Estimated by a model fitted to DFT

surrogate HSE06 run on wurtzite AlN (space group P63mc), Cd substituting for Al next to Na in place of one Al atom finished: binding energy (positive if they attract) (Fermi level at the valence band's top) = 0.17 eV
surrogate HSE06 run on ZrSiO4 (space group I41/amd), Sc_Zr-Si_Zr complex finished: binding energy (attraction positive) for Sc_Zr(-1) + Si_Zr(-2) → Sc_Zr–Si_Zr(-3) = -0.43 eV
estimated HSE06 run on rock-salt MgO, nearest-neighbour configuration of Sb substituting for Mg and the Sc-on-Mg substitution finished: binding energy, neutral complex from neutral partners = 1.58 eV
estimated HSE06 run on crystalline InGaZnO4, with Ga and Zn ordered in rows, Ca on Zn's site next to a vacancy of Zn finished: binding energy of the pair in charge state +1 = 0.4 eV